Ca6As2H (P21/c) by ML-HSE06 => estimated band gap 0.00 eV